# Estimates from a network trained on simulations for real and hypothetical materials (not first-principles results)

IrPdZnGa (P4mm) by ML-DFT-r2SCAN → Im ε_inter at ħω = 1.5 eV 18.8
YMgNi10 (P-1, #2) by ML-DFT-r2SCAN → Im ε_inter at ħω = 1.5 eV 28.3
SrCa2Al (P4/mmm, #123) by ML-DFT-r2SCAN → Im ε_inter at ħω = 1.5 eV 13.5
Ti2VCu (Fm-3m, #225) by ML-DFT-r2SCAN → Im ε_inter at ħω = 1.5 eV 25.7